Rough figures, taken from calculations and perturbed at random

At the approximate r2SCAN level, the +1 state of O-site F with an adjacent O vacancy in wurtzite BeO (remark: At the highest saddle the closed shell isn't the lowest electronic state) shows a rate-limiting migration barrier (within the (0 0 1) plane) of 4.78 eV.